Approximate values from a learned model (not first-principles results).

Crystal, Space group, System, Functional, Result
Zn₂SnO₄ (010) (Imma) [spinel (110)]/PbSe (100) (Fm3̄m) interface, -, -, ML-r2SCAN+rVV10 with HSE06 band edges, valence-band offset (Zn₂SnO₄ minus PbSe) -2.35 eV
Ti₃C, R3̄m, -, ML-r2SCAN, free-carrier plasma frequency 3.07 eV
BiCu₃Se₃(010), P2₁2₁2₁, from the bulk band edges, ML-HSE06, ionization potential (IP) 5.53 eV
TaN (110)–1L HfSe₂ interface, -, -, ML-r2SCAN+rVV10, unrelaxed interfacial cleavage energy 1.58 J/m2